Formula	Space group	Functional	Hole mass [m_e]
KPbF$_3$	Pm$\bar{3}$m, #221	ML-r²SCAN	0.46
FrPb$_2$Cl$_5$	I4/mcm, #140	ML-r2SCAN+rVV10	3.06
MgMnIn$_4$S$_8$	R3m, #160	ML-r²SCAN	2.36
Sr$_4$Rh$_2$TiO$_9$	P321, #150	ML-r²SCAN	8.3